According to an ML model of the study of a defect (r²SCAN+rVV10, against HSE06's band edges), the point defect Si(Te) in HgCd3Te4 in Pmn21 (remark: further charges may be stable) has a ΔEf of the defect at midgap under optimal growth conditions for its formation of 3.0 eV.
According to an ML model of the study of a defect (r²SCAN, against HSE06's band edges), Ti on Al's site in GaAlAsP in R3m (remark: further charges may be stable) has a ΔEf of the defect at midgap under optimal growth conditions for its formation of 1.9 eV.
According to ML-r²SCAN with HSE06 band edges, the point defect F(S) in AgAlSeS in Cc (in the growth that favours it most) (remark: further charges may be stable) has a ΔHf (EF = E_VBM + Eg/2) of 1.7 eV.
At the ML-r²SCAN+rVV10 with HSE06 band edges level, the point defect Ra(Ag) in RaYAgSe3 in Cmcm (in the growth that favours it most) (remark: further charges may be stable) shows a ΔHf (EF = E_VBM + Eg/2) of 4.3 eV.
At the ML-r²SCAN+rVV10 with HSE06 band edges level, the point defect V(Bi) in CsBiTe2 in R-3m (in the growth that favours it most) (remark: further charges may be stable) shows a ΔHf (EF = E_VBM + Eg/2) of 1.6 eV.
At the ML-r²SCAN with HSE06 band edges level, the point defect Se(i) in In8W7Se22 in P-6 (in the growth that favours it most) (remark: further charges may be stable) shows a ΔHf (EF = E_VBM + Eg/2) of 1.7 eV.
At the ML-r²SCAN with HSE06 band edges level, the point defect Mg(Al) in SrCaAl8O14 in Pmn21 (in the growth that favours it most) (remark: further charges may be stable) shows a ΔHf (EF = E_VBM + Eg/2) of 0.7 eV.
At the ML-r²SCAN+rVV10 with HSE06 band edges level, the point defect H(i) in GaSe2 in P1 (in the growth that favours it most) (remark: further charges may be stable) shows a ΔHf (EF = E_VBM + Eg/2) of 1.1 eV.
At the ML-r²SCAN+rVV10 with HSE06 band edges level, interstitial H in InGaAlSb3 in Imm2 (in the growth that favours it most) (remark: further charges may be stable) shows a ΔHf (EF = E_VBM + Eg/2) of 1.8 eV.
At the ML-r²SCAN+rVV10 with HSE06 band edges level, the point defect V(Se) in lead selenide in Cmcm (in the growth that favours it most) (remark: further charges may be stable) shows a ΔHf (EF = E_VBM + Eg/2) of 0.6 eV.
According to an ML model of the study of a defect (r²SCAN+rVV10, against HSE06's band edges), the point defect Ti(Sn) in tin monoxide in P212121 (remark: further charges may be stable) has a ΔEf of the defect at midgap under optimal growth conditions for its formation of 2.7 eV.
At the ML-r²SCAN with HSE06 band edges level, Au on Fe's site in NaFeMoO5 in C2/c (in the growth that favours it most) (remark: further charges may be stable) shows a ΔHf (EF = E_VBM + Eg/2) of 2.0 eV.
According to ML-r²SCAN+rVV10 with HSE06 band edges, the point defect Se(Te) in Si2Te3Se in I-4 (in the growth that favours it most) (remark: further charges may be stable) has a ΔHf (EF = E_VBM + Eg/2) of 0.0 eV.
At the ML-r²SCAN+rVV10 with HSE06 band edges level, Bi on As's site in SrMg2As2 in P-3m1 (in the growth that favours it most) (remark: further charges may be stable) shows a ΔHf (EF = E_VBM + Eg/2) of 0.5 eV.
According to ML-r²SCAN with HSE06 band edges, Hg vacancy in Be2HgZnS4 in I-42m (in the growth that favours it most) (remark: further charges may be stable) has a ΔHf (EF = E_VBM + Eg/2) of 1.0 eV.
At the ML-r²SCAN with HSE06 band edges level, the point defect Ga(Hf) in Hf3TiO8 in I-42m (in the growth that favours it most) (remark: further charges may be stable) shows a ΔHf (EF = E_VBM + Eg/2) of 0.4 eV.